Surrogate-model predictions (not calculations).

A fluorine atom occupying an oxygen lattice site in rhombohedral tristrontium phosphate (R-3m) was studied in ML-DD-RSH-CAM (remark: further charges may be stable), where its transition level above valence band (+1/0) equals 6.56 eV.

Within ML-hybrid DFT (HSE06), a bismuth atom occupying a selenium lattice site in triclinic Al<sub>7</sub>Ga<sub>8</sub>Hg<sub>7</sub>Se<sub>28</sub>S (P-1) (remark: further charges may be stable) is found to have a transition level above valence band (+1/0) of 0.78 eV.

Within ML-r2SCAN with HSE06 band edges, a promethium atom occupying a strontium lattice site in tetragonal SrZnPF (P4/nmm) (remark: further charges may be stable; 4f levels left out) is found to have a transition level above valence band (+1/0) of 1.68 eV.

Within ML-hybrid DFT (HSE06), C on O's site in NaPbB5O9 (P21/c) (remark: further charges may be stable) is found to have a transition level above valence band (+1/0) of 2.46 eV.

An oxygen-on-fluorine antisite in hexagonal BaGa(AsO<sub>3</sub>)F<sub>2</sub> (P6<sub>3</sub>/m) was studied in ML-hybrid DFT (HSE06) (remark: further charges may be stable), where its transition level above valence band (+1/0) equals 0.96 eV.

Within ML-r2SCAN with HSE06 band edges, a silver-on-iron antisite in orthorhombic Ag<sub>2</sub>FeSiS<sub>4</sub> (Pmn2<sub>1</sub>) (remark: further charges may be stable) is found to have a transition level above valence band (+1/0) of 0.38 eV.

A sulfur-on-magnesium antisite in tetragonal Mg<sub>4</sub>BeS<sub>5</sub> (I-4) was studied in ML-r2SCAN+rVV10 with HSE06 band edges (remark: further charges may be stable), where its transition level above valence band (+1/0) equals 1.13 eV.

Within ML-r2SCAN+rVV10 with HSE06 band edges, an arsenic atom occupying a tellurium lattice site in hexagonal molybdenum(IV) telluride (P-6m2) (remark: further charges may be stable) is found to have a transition level above valence band (+1/0) of 0.07 eV.

An antimony atom occupying a germanium lattice site in tetragonal LiGeBO<sub>4</sub> (I-4) was studied in ML-hybrid DFT (HSE06) (remark: further charges may be stable), where its transition level above valence band (+1/0) equals 4.14 eV.

Si on Al's site in Al7BN8 (Cm) was studied in ML-r2SCAN with HSE06 band edges (remark: further charges may be stable), where its transition level above valence band (+1/0) equals 4.63 eV.

A cobalt atom occupying an iron lattice site in monoclinic Fe<sub>2</sub>Ge<sub>2</sub>O<sub>7</sub> (C2/c) was studied in ML-r2SCAN with HSE06 band edges (remark: further charges may be stable), where its transition level above valence band (+1/0) equals 1.34 eV.

Within ML-hybrid DFT (HSE06), interstitial Te in WTeSe4 (P-6m2) (remark: further charges may be stable) is found to have a transition level above valence band (+1/0) of 0.50 eV.

Sc on Sr's site in Sr3SbAs (Pmmn) was studied in ML-hybrid DFT (HSE06) (remark: further charges may be stable), where its transition level above valence band (+1/0) equals 1.30 eV.

A fluorine atom occupying a selenium lattice site in triclinic AlSe<sub>2</sub> (P1) was studied in ML-r2SCAN+rVV10 with HSE06 band edges (remark: further charges may be stable), where its transition level above valence band (+1/0) equals 0.55 eV.

A carbon atom occupying an oxygen lattice site in monoclinic thallous selenite (C2/m) was studied in ML-hybrid DFT (HSE06) (remark: further charges may be stable), where its transition level above valence band (+1/0) equals 1.60 eV.

A chlorine atom occupying an oxygen lattice site in trigonal Pb<sub>2</sub>(BO<sub>3</sub>)Br (P321) was studied in ML-r2SCAN with HSE06 band edges (remark: further charges may be stable), where its transition level above valence band (+1/0) equals 3.35 eV.

Within ML-r2SCAN+rVV10 with HSE06 band edges, an antimony atom occupying a tin lattice site in stannite Ag<sub>2</sub>CdSnS<sub>4</sub> (remark: further charges may be stable) is found to have a transition level above valence band (+1/0) of 0.97 eV.

Within ML-DD-RSH-CAM, hydrogen at an interstitial site in orthorhombic KCuS (Pnma) (remark: further charges may be stable) is found to have a transition level above valence band (+1/0) of 2.01 eV.

Within ML-r2SCAN with HSE06 band edges, an iron atom occupying a hafnium lattice site in tetragonal Hf<sub>3</sub>SiO<sub>8</sub> (I-42m) (remark: further charges may be stable) is found to have a transition level above valence band (+1/0) of 1.19 eV.

A germanium atom occupying a phosphorus lattice site in triclinic Sn<sub>3</sub>(P<sub>2</sub>O<sub>7</sub>)<sub>2</sub> (P-1) was studied in ML-hybrid DFT (HSE06) (remark: further charges may be stable), where its transition level above valence band (+1/0) equals 0.99 eV.

Within ML-r2SCAN with HSE06 band edges, an iron atom occupying a gallium lattice site in monoclinic gallium sesquioxide (C2/m) (remark: further charges may be stable) is found to have a transition level above valence band (+1/0) of 1.23 eV.

Within ML-hybrid DFT (HSE06), a gadolinium atom occupying a magnesium lattice site in hexagonal magnesium boronitride (P6<sub>3</sub>/mmc) (remark: further charges may be stable; 4f levels left out) is found to have a transition level above valence band (+1/0) of 2.43 eV.

Hydrogen at an interstitial site in cubic LiNbIrAl (F-43m) was studied in ML-DD-RSH-CAM (remark: further charges may be stable), where its transition level above valence band (+1/0) equals 0.91 eV.

A vacancy on the zinc sublattice in monoclinic Zn<sub>3</sub>In<sub>2</sub>Te<sub>6</sub> (C2) was studied in ML-r2SCAN with HSE06 band edges (remark: further charges may be stable), where its transition level above valence band (+1/0) equals 0.05 eV.

Within ML-r2SCAN+rVV10 with HSE06 band edges, an aluminum atom occupying a tin lattice site in orthorhombic ZrSnS<sub>3</sub> (Pnma) (remark: further charges may be stable) is found to have a transition level above valence band (+1/0) of 1.25 eV.

Within ML-r2SCAN+rVV10 with HSE06 band edges, a vanadium atom occupying a copper lattice site in monoclinic CuZnAlTe<sub>3</sub> (Cm) (remark: further charges may be stable) is found to have a transition level above valence band (+1/0) of 1.20 eV.

Within ML-r2SCAN with HSE06 band edges, N on O's site in Ba2TiSi2O8 (P4bm) (remark: further charges may be stable) is found to have a transition level above valence band (+1/0) of 1.00 eV.

Within ML-hybrid DFT (HSE06), a fluorine atom occupying an oxygen lattice site in monoclinic calcium dihydrogen pyrophosphate (C2/c) (remark: further charges may be stable) is found to have a transition level above valence band (+1/0) of 4.87 eV.

Interstitial magnesium in rhombohedral MgIn<sub>2</sub>N<sub>2</sub> (R-3m) was studied in ML-hybrid DFT (HSE06) (remark: further charges may be stable), where its transition level above valence band (+1/0) equals 1.08 eV.

Within ML-hybrid DFT (HSE06), P on Si's site in RbAlSiO4 (Pna21) (remark: further charges may be stable) is found to have a transition level above valence band (+1/0) of 5.58 eV.

An yttrium atom occupying a cadmium lattice site in orthorhombic Cu<sub>2</sub>CdGeTe<sub>2</sub>Se<sub>2</sub> (Fmm2) was studied in ML-r2SCAN+rVV10 with HSE06 band edges (remark: further charges may be stable), where its transition level above valence band (+1/0) equals 0.61 eV.

Within ML-r2SCAN with HSE06 band edges, O vacancy in Fe2O3 (R-3c) (remark: further charges may be stable) is found to have a transition level above valence band (+1/0) of 2.33 eV.